At the ML-DFT-HSE06 level, RbTlNa2Cl4 in I222 shows a predicted electronic band gap of 4.8 eV. At the ML-DD-r²SCANH with spin-orbit coupling level, NaLuO2 in I41/amd shows a predicted electronic band gap of 7.1 eV. At the ML-DFT-HSE06 level, Ag3PuSi2O7 in Cmcm, orthorhombic shows a predicted electronic band gap of 1.8 eV. According to ML-DFT-HSE06, Na3LaBi2S6 in C2/m, monoclinic has a predicted electronic band gap of 2.9 eV. According to ML-DFT-HSE06, Rb3CeTa2O8 in P-3m1, trigonal has a predicted electronic band gap of 3.8 eV. At the ML-DFT-HSE06 level, Cr2TiSe4 in C2/m, monoclinic shows a predicted electronic band gap of 0.5 eV. At the ML-DFT-HSE06 level, AlAgH8C10IN2 in P-1, triclinic shows a predicted electronic band gap of 2.0 eV. At the ML-DFT-HSE06 level, Cs2NaNpO5 in Immm, orthorhombic shows a predicted electronic band gap of 3.0 eV. At the ML-DFT-HSE06 level, Cs6VRuO10 in P3m1, trigonal shows a predicted electronic band gap of 2.3 eV. At the ML-GW (G0W0 from r²SCAN) level, Ba3P6O6N8 in P-3, trigonal shows a predicted electronic band gap of 7.2 eV. According to ML-DFT-HSE06, Sc21Mn7Ge3Te2Cl27 in P3m1, trigonal has a predicted electronic band gap of 0.0 eV. At the ML-G0W0 with spin-orbit coupling level, K3BeSnMo3As5 in Pca21, orthorhombic shows a predicted electronic band gap of 0.9 eV.